Within an ML model of the study of a defect (r2SCAN, against HSE06's band edges), an interstitial antimony atom (Sb_i) in BeCN2 in I-4m2 (remark: further charges may be stable) is found to have a ΔEf of the defect at midgap under optimal growth conditions for its formation of 6.97 eV.